Compound & Theory & Remark & Hole barrier from the first layer into the second [eV] \\
\hline
Pb₀.₅Ba₀.₅TiO₃/PbTi₀.₂₅Sn₀.₇₅O₃ interface, (001) orientation, at the in-plane lattice constant of LaScO₃ & an ML model of a dielectric-dependent hybrid with spin–orbit coupling & this method failed a lab check & 0.12 \\
AgTaO3/SrTi0.75Ge0.25O3 on SrTiO3(001) & an ML model of a dielectric-dependent hybrid with spin–orbit coupling & this method failed a lab check & 0.42 \\